compound & symmetry & case & method & remark & result \\
\hline
intermetallic CoAlZn & #31 & - & ML-r²SCAN & - & 33 component of the elastic stiffness tensor in Voigt notation 241 GPa \\
Li3OsO4(OH)2 & P21/m & - & ML-r²SCAN shifted to the HSE06 gap & - & refractive index at 589 nm 2.23 \\
Ba2Si (barium silicide) & #62 & carbon on the silicon site (CSi) & ML-HSE & further charges may be stable & E_CBM - E(0/+) 0.13 eV \\
Mg4PdAg & P4/mmm & - & ML-r²SCAN & - & Im ε_inter at ħω = 1.25 eV 11.5 \\